HfTi5N5 (C2/m) by ML-r2SCAN => estimated band gap with SOC 0.01 eV
Sr$_4$Sn$_5$Sb$_3$As$_3$ (P4/nmm) by ML-HSE06 => estimated band gap with SOC 0.01 eV
AgVO$_2$(SO$_3$) (Pbcm) by ML-HSE06 => estimated band gap with SOC 2.40 eV
Sr2Au2BiSb (P-6m2) by ML-HSE06 => estimated band gap with SOC 0.00 eV
Sc$_2$TaGa$_6$ (P6/mmm) by ML-r2SCAN => estimated band gap with SOC 0.00 eV
VAsO4 (P-1) by ML-HSE06 => estimated band gap with SOC 3.24 eV
Ga$_2$Hf$_2$Sn$_2$N (I4/mmm) by ML-r2SCAN => estimated band gap with SOC 0.00 eV
Hf$_3$Zr$_7$In$_3$Sb$_3$ (P$\bar{6}$2m) by ML-r2SCAN => estimated band gap with SOC 0.00 eV
Ba$_2$AgIn$_7$ (P$\bar{4}$m2) by ML-r2SCAN => estimated band gap with SOC 0.00 eV
TaNbVRh (P4mm) by ML-r2SCAN => estimated band gap with SOC 0.00 eV
Sr$_2$ZnCuSn$_4$ (Amm2) by ML-r2SCAN => estimated band gap with SOC 0.00 eV
KScTeSe (R3m) by ML-HSE06 => estimated band gap with SOC 1.29 eV
Lu$_2$Zn$_3$Ga$_{14}$Au$_3$ (R$\bar{3}$c) by ML-r2SCAN => estimated band gap with SOC 0.00 eV
K$_5$Al$_3$F$_{14}$ (P4/mnc) by ML-HSE06 => estimated band gap with SOC 9.07 eV
YPt$_2$Bi (Fm$\bar{3}$m) by ML-r2SCAN => estimated band gap with SOC 0.00 eV
SrY2Se4 (R-3m) by ML-HSE06+D3 => estimated band gap with SOC 2.32 eV